Estimated by a model fitted to DFT

Compound & Method & Remark & Work of separation W_sep [J m-2] \\
\hline
film of Nb3Au(100) [Pm-3n] on HfZrO4(001) [P21] [ferroelectric hafnia (100)] & ML-estimated r2SCAN+rVV10 & this method failed a lab check: work of separation & 2.7 \\
Pm-3m Na3OCl(110) on P-3m1 SrMg2N2(0001) & ML-estimated r2SCAN+rVV10 & - & 0.72 \\
Fe(110) on Mo-ended Mo3Si(110) (A15 structure) & ML-estimated r2SCAN+rVV10 & this method has passed no lab check, and failed one on pairs that react & 5.32 \\
film of Ba4Sb2O(101) [I4/mmm] on RbSmS2(10-14) [R-3m] & ML-estimated r2SCAN+rVV10 & - & 0.62 \\
film of Ba3As2O8(0001) [R-3m] on LiI(100) [Fm-3m] & ML-estimated r2SCAN+rVV10 & - & 0.29 \\
V(110) on TiB(210) (FeB structure) & ML-estimated r2SCAN+rVV10 & this method has passed no lab check, and failed one on pairs that react & 4.79 \\
film of LaRh(010) [Cmcm] on TaIr3(100) [Pm-3m] & ML-estimated r2SCAN+rVV10 & - & 3.32 \\
film of Hf3Ge2(100) [P4/mbm] on WSi2(001) [I4/mmm] & ML-estimated r2SCAN+rVV10 & - & 3.65 \\
Si-terminated caesium chloride-type RuSi(111)/Al3Sc(111) interface & ML-estimated r2SCAN+rVV10 & this method has passed no lab check, and failed one on pairs that react & 2.57 \\
P6/mmm TiB2(0001) on P63/mmc Ho(0001) & ML-estimated r2SCAN+rVV10 & - & 4.65 \\
C2/m Sr2Ru3O10(10-1) on Cmc21 Ca3Ti2O7(100) & ML-estimated r2SCAN+rVV10 & this method failed a lab check: work of separation & 0.99 \\
R3m InSe(0001) on R-3m RbHoO2(0001) & ML-estimated r2SCAN+rVV10 & - & 0.26 \\
film of Y5Ge3(0001) [P63/mcm] on GaSb(111)A [F-43m] & ML-estimated r2SCAN+rVV10 & this method failed a lab check: work of separation & 2.17 \\
film of YOF(01-12) [R-3m] on SiO2(110) [I-42d] & ML-estimated r2SCAN+rVV10 & - & 2.09 \\
film of SrMg(110) [Pm-3m] on Ti2Se(100) [Pnnm] & ML-estimated r2SCAN+rVV10 & - & 1.72 \\
P3221 SiO2(10-10) on P3121 GaPO4(10-10) & ML-estimated r2SCAN+rVV10 & - & 2.57 \\